Approximate values from a learned model for known or invented materials (not simulated directly):

Within ML-DFT-r2SCAN, Ni5PdSc4 (P4/mmm) is found to have a R(633 nm) of 49.2 %.

Within ML-DFT-r2SCAN, IrBiTe (Pmn21) is found to have a R(633 nm) of 49.6 %.

Zn10SiRuPt2RhAu6 (Pmmm) was studied in ML-DFT-r2SCAN, where its R(633 nm) equals 64.5 %.

AlAg5Sc6 (Immm) was studied in ML-DFT-r2SCAN, where its R(633 nm) equals 45.9 %.

Within ML-DFT-r2SCAN, Mg2PtIrC2 (Pmmm) is found to have a R(633 nm) of 45.1 %.

Within ML-DFT-r2SCAN, Rh5Au3 (Cmmm) is found to have a R(633 nm) of 76.5 %.

Within ML-DFT-r2SCAN, Co3TiZr3Si13 (R-3m) is found to have a R(633 nm) of 52.9 %.

Within ML-DFT-r2SCAN, In4RuNiSr2 (Amm2) is found to have a R(633 nm) of 53.0 %.

SnZnAg3 (P21/m) was studied in ML-DFT-r2SCAN, where its R(633 nm) equals 75.6 %.

RhCo2Fe3La6 (R3) was studied in ML-DFT-r2SCAN, where its R(633 nm) equals 57.5 %.

Within ML-DFT-r2SCAN, Pd6Ga6In2ScY2 (P-4m2) is found to have a R(633 nm) of 58.7 %.

Au5Pd30Zn3Al2 (P-6m2) was studied in ML-DFT-r2SCAN, where its R(633 nm) equals 65.1 %.